Estimated by a model fitted to DFT

Formula; Theory; Remark; W_sep [J/m2]
Pm-3m Ba3SnO(111)/R-3m RbDyO2(10-14); surrogate r2SCAN+rVV10; this method failed a lab check: work of separation; 0.9
P63/mmc Ti2GaC(10-10)/Im-3m vanadium(110); surrogate r2SCAN+rVV10; -; 3.1
Fm-3m holmium monotelluride (100)/I4/mmm diplatinum silicide (100); surrogate r2SCAN+rVV10; -; 2
Zn(0001) on Nb2C(0001) (anti-CdI2 structure); surrogate r2SCAN+rVV10; this method has passed no lab check, and failed one on pairs that react; 3.4
Im-3m lithium(110)/Cmcm CsCuO(010); surrogate r2SCAN+rVV10; this method failed a lab check: work of separation; 0.6
Fm-3m Co2MnSi(111) on Ccce AuSn4(001); surrogate r2SCAN+rVV10; -; 3
Pm-3m strontium titanate (110)/F-43m gallium phosphide (100); surrogate r2SCAN+rVV10; -; 0.7
Fm-3m cadmium fluoride (110)/Pca21 Bi2MoO6(120); surrogate r2SCAN+rVV10; -; 1
Cmcm nickel monoboride (110)/P63/mmc tungsten diselenide (0001); surrogate r2SCAN+rVV10; this method failed a lab check: work of separation; 0.9
Al3Sc(111)/BaO-terminated barium stannate (001); surrogate r2SCAN+rVV10; this method failed a lab check: a work of adhesion's change between two substrates; 0.9
I4/mmm VNi3(112)/Cc copper germanium selenide (010); surrogate r2SCAN+rVV10; this method failed a lab check: work of separation; 2.5
CuAu(101)/C-terminated Ti3AlC(111); surrogate r2SCAN+rVV10; this method has passed no lab check, and failed one on pairs that react; 3
Fm-3m dysprosium dihydride (111)/P-3m1 silicon ditelluride (01-11); surrogate r2SCAN+rVV10; -; 1.4
P6/mmm ytterbium disilicide (11-21)/F-43m cadmium sulfide (110); surrogate r2SCAN+rVV10; this method failed a lab check: work of separation; 0.9
I4/mcm cesium azide (100)/P-3m1 calcium iodide (0001); surrogate r2SCAN+rVV10; -; 0.2
P-4m2 InGaP2(100) [zincblende (110)] on P-4m2 Si3Ge(112) [diamond structure (110)]; surrogate r2SCAN+rVV10; -; 2.6